Machine-learning estimates, not calculations

Crystal & Space group & Case & Method & Remark & Result \\
\hline
MgO & Fm-3m & migration of interstitial Bi, rock-salt, charge -1 & estimated r2SCAN & - & migration barrier 0.99 eV \\
2H-MoS2 & P63/mmc & Y at a Mo site paired with a vacant S site & ML-predicted HSE06 & - & reaction energy gain for Y_Mo(-2) + v_S(0) → Y_Mo–v_S(-2) 0.67 eV \\
monoclinic ZrO2 & P21/c & In on Zr's site next to interstitial Na & ML-predicted HSE06 & - & binding energy evaluated at the conduction band's bottom 0.35 eV \\
CaF2 & Fm-3m & Hf_Ca-V_Ca pair [-2], fluorite-type & ML-predicted r2SCAN & - & migration enthalpy 2.49 eV \\
β-Si3N4 & P63/m & one Mg atom in place of a host Si atom and the C_i defect side by side & ML-estimated HSE06 & - & binding energy for Mg_Si(-2) + C_i(0) → Mg_Si–C_i(-2) 0.64 eV \\
wurtzite GaN & P63mc & Be_Ga-Sr_Ga complex & surrogate HSE06 & - & complex binding energy for total charge 0 1.27 eV \\
zinc-blende ZnSe & - & In on Zn's site next to Ta on Zn's site & ML-predicted HSE06 & shallow levels aren't counted & +1/0 level relative to the VBM 2 eV \\
m-HfO2 & - & C_i-Mn_i complex & estimated HSE06 & - & binding energy, neutral complex from neutral partners 1.58 eV \\
silicon & - & Sn-on-Si substitution immediately neighbouring a single Ru atom replacing Si & ML-HSE06 & - & charge-conserving binding energy for Ru_Si(+1) + Sn_Si(0) → Ru_Si–Sn_Si(+1) 0.18 eV \\
α-Al2O3 & - & Na on Al's site next to interstitial Li & estimated HSE06 & shallow levels aren't counted & +1/0 thermodynamic level below the CBM 7.21 eV \\
3C-SiC & F-43m & Ag_C-Bi_Si pair & ML-estimated HSE06 & shallow levels aren't counted & transition level above valence band (+2/+1) 0.35 eV \\
α-quartz SiO2 & - & Ca substituting for Si paired with S on the O site & surrogate HSE06 & shallow levels aren't counted & ε(0/-1) above the valence band maximum 3.86 eV \\
HfZrO4 & Pc & silver substituting for zirconium paired with a nitrogen atom occupying an oxygen site, an ordered alloy & ML-HSE06 & shallow levels aren't counted & -2/-4 level, VBM-referenced 2.71 eV \\
zinc-blende CdTe & - & complex of the Cu_Cd substitutional defect and a single F atom replacing Te at nearest-neighbour separation & estimated HSE06 & - & binding energy of the neutral pair 1.73 eV \\
BeO & - & mobile interstitial La in the +3 charge state, wurtzite & ML-estimated r2SCAN & - & activation energy for migration 2.83 eV \\
crystalline InGaZnO4, with Ga and Zn ordered in rows & - & nearest-neighbor pair of a Na_i interstitial and an extra, interstitial H atom & estimated HSE06 & - & binding energy at E_F = the valence band's top -0.16 eV \\